Output of a DFT surrogate for known or invented materials

ML-r2SCAN+rVV10 with HSE06 band edges run on Fm-3m ZrC(100) on I41/a CaWO4(001) (remark: this method failed a lab check) finished: electron barrier = 1.10 eV